Estimates for ideal, clean interfaces

We ran surrogate r²SCAN+rVV10 on tetragonal Mo5Ge3(110) on a cubic potassium hexachlorostannate (110) substrate (remark: this method failed a lab check: work of separation) and found that its work of separation is 1.45 J/m².
When Fm-3m YSb(100) on Cmcm ScGe(111) is calculated with surrogate r²SCAN+rVV10, the work of separation is 1.31 J/m².